# Surrogate-model predictions for known or invented materials

| formula | symmetry | case | theory | remark | result |
|---|---|---|---|---|---|
| Cr3Cu3Te10As | Amm2 | - | ML-DFT-r2SCAN | - | plasma frequency 2.26 eV |
| monoclinic NbS<sub>3</sub> | P2<sub>1</sub>/c, #14 | Cl substituting for S | ML-r2SCAN+rVV10 with HSE06 band edges | further charges may be stable | transition level above valence band (0/-1) 0.65 eV |
| monoclinic Se<sub>7</sub>S | C2, #5 | T = 300 K | ML-DFT-r2SCAN | - | isotopically pure lattice thermal conductivity 1.20 W/(m K) |
| ScIr/β-Ga<sub>2</sub>O<sub>3</sub>(100) interface | - | - | ML-r2SCAN with HSE06 band edges | this method failed a lab check | electron barrier 0.08 eV |
| (1 1 0)-oriented tetragonal BaIr<sub>4</sub>Al<sub>2</sub>Si<sub>2</sub> surface | P4/mmm, #123 | - | ML-DFT-r2SCAN | - | work function 3.71 eV |
| (1 3 1)-oriented monoclinic GaOsO<sub>4</sub> surface | C2/m, #12 | - | ML-DFT-r2SCAN | - | ionization energy 6.20 eV |
| Ba3Sr4(GaO3)3F5 | P63mc | - | ML-DFT-r2SCAN | - | mean electron mass 0.47 m_e |
| monoclinic CaIn<sub>8</sub>Ir<sub>3</sub>O<sub>11</sub> | P2/m, #10 | - | ML-DFT-HSE06 | - | predicted band gap 0.00 eV |
| Sc3Zr3PdTe2 | P-62m | - | ML-DFT-r2SCAN | - | bulk modulus 97 GPa |
| BeTe(100) (F-43m) covered by Nb<sub>3</sub>Se<sub>4</sub>(10-10) (P6<sub>3</sub>/m), coincidence cell 2 | - | - | ML-r2SCAN+rVV10 | this method failed a lab check | work of separation 0.98 J/m² |
| orthorhombic Rb<sub>3</sub>BrO<sub>5</sub> | Cmcm, #63 | Cl substituting for O | ML-DD-RSH-CAM | further charges may be stable | transition level above valence band (+1/0) 3.07 eV |
| trigonal NaYCaWO<sub>6</sub> | P-3m1, #164 | T = 300 K | ML-DFT-r2SCAN | - | isotopically pure lattice thermal conductivity 3.2 W/(m K) |
| tetragonal Mg<sub>2</sub>Ti<sub>2</sub>Sn<sub>2</sub>I<sub>17</sub>Br | P4mm, #99 | - | ML-DFT-HSE06 | - | predicted band gap 1.16 eV |
| orthorhombic RbBa<sub>2</sub>NpS<sub>5</sub> | Immm, #71 | - | ML-r2SCAN+rVV10 | - | energy of formation -1.94 eV/atom |
| amorphous Ta<sub>15.3</sub>Ba<sub>12.2</sub>Zr<sub>7.3</sub>O<sub>65.2</sub> | - | - | ML-r2SCAN with HSE06's shift | a learned potential made the glass; this method failed a lab check | predicted Tauc gap 5.18 eV |
| monoclinic NbV<sub>5</sub>C<sub>4</sub> | C2/m, #12 | - | ML-DFT-r2SCAN | - | phonon-limited resistivity at 300 K 67 μΩ cm |
| Sc<sub>2</sub>Si<sub>2</sub>O<sub>7</sub>(010) (C2/m)/TiO<sub>2</sub>(101) (I4<sub>1</sub>/amd) heterointerface | - | - | ML-r2SCAN+rVV10 with HSE06 band edges | - | valence offset (film less substrate) 0.22 eV |
| LiGdP2O7 | P21 | - | ML-DFT-r2SCAN | - | static permittivity 7.3 |
| (3 1 1)-oriented cubic Sr<sub>2</sub>HfSnO<sub>6</sub> surface | Fm-3m, #225 | from the bulk band edges | ML-DFT-HSE06 | - | ionization energy 6.21 eV |
| MgAl2SiN4 | Cmc21 | - | ML-DFT-HSE06 | - | electronic permittivity 4.14 |
| rhombohedral Co<sub>2</sub>AlRh<sub>3</sub>S<sub>8</sub> | R-3m, #166 | - | ML-r2SCAN+rVV10 | - | mean electron mass 1.00 m_e |
| InTe(100) (Fm-3m) contact on Ag<sub>3</sub>AsS<sub>4</sub>(010) (Pmn2<sub>1</sub>) | - | - | ML-r2SCAN+rVV10 with HSE06 band edges | this method failed a lab check | electron barrier 0.43 eV |
| Cu | - | dilute Al impurity | ML-DFT-r2SCAN | - | heat of solution from its element -0.76 eV |
| HgCd2SeS2 | Cmc21 | Li on Hg's site | ML-DFT-HSE06 | further charges may be stable | transition level above valence band (0/-1) 0.05 eV |